{"compound": "Li4Al3BiTe8", "space_group": "R-3, rhombohedral", "method": "ML-r2SCAN meta-GGA", "formation energy [eV/atom]": -0.76}
{"compound": "Eu2AlTiS6", "space_group": "P21/c, monoclinic", "method": "ML-r2SCAN meta-GGA", "formation energy [eV/atom]": -1.81}
{"compound": "YScIrPd", "space_group": "F-43m", "method": "ML-r2SCAN meta-GGA", "formation energy [eV/atom]": -0.92}
{"compound": "Ga3Mg2RhO6", "space_group": "P-6m2, hexagonal", "method": "ML-r2SCAN meta-GGA", "formation energy [eV/atom]": -2.08}
{"compound": "Si2WS7", "space_group": "P63mc", "method": "ML-r²SCAN+rVV10", "formation energy [eV/atom]": -0.54}
{"compound": "Sr8Np6MoO26", "space_group": "P-31m", "method": "ML-r2SCAN meta-GGA", "formation energy [eV/atom]": -3.22}
{"compound": "Nd4CuAl3O12", "space_group": "P-1, triclinic", "method": "ML-r2SCAN meta-GGA", "formation energy [eV/atom]": -3.23}
{"compound": "CaCu4Ge", "space_group": "F-43m, cubic", "method": "ML-r2SCAN meta-GGA", "formation energy [eV/atom]": -0.12}